SbP3Te6 (P21/m), (102)-oriented surface by ML-r2SCAN+rVV10 => ionisation energy 4.80 eV
calcium hafnium tungsten nitride Ca2HfWN4 (P2/m) by ML-r2SCAN => bulk elastic modulus 201 GPa
LaRh3Te2S3 (P212121) by ML-HSE06 => predicted electronic band gap 0.71 eV
AgTa2As2 (I4/mmm) by ML-r2SCAN => ΔHf -0.24 eV per atom